# Machine-learning estimates for possibly hypothetical materials

At the ML-DFT-r2SCAN level, K₂TaPO₆ in Fm3̄m shows a net magnetic moment μ of 0.000 μ_B/atom. At the ML-DFT-r2SCAN level, CuAg4Au5 in P4/mmm shows a resistivity × MFP, worst axis of 10.8 ×10⁻¹⁶ Ω m². According to ML-DFT-r2SCAN, Ru6Sc2Ni in Fm-3m has an ε″ (interband, 3 eV) of 19.0. According to ML-DFT-r2SCAN, BaSrCaCdSi₂O₈ in P3m1 has a C33 of 207 GPa. At the ML-DFT-r2SCAN level, HfNi₂GePt₂ in Pmc2₁ shows an ε″ (interband, 2 eV) of 22.8. According to ML-DFT-r2SCAN, Ba₄Mn₄RhAu₂ in Cm has a real dielectric function ε1(633 nm) of -0.2. According to ML-r2SCAN+rVV10, amorphous Sc₆₃C₂₆H₁₁ (mass density 2.381 g cm⁻³) (remark: a learned potential made the glass) has a mean bond length of 2.445 angstrom. According to ML-DFT-r2SCAN, CaB₂N₆ in Fmm2 has a highest longitudinal piezoelectric constant e of 0.59 C m⁻².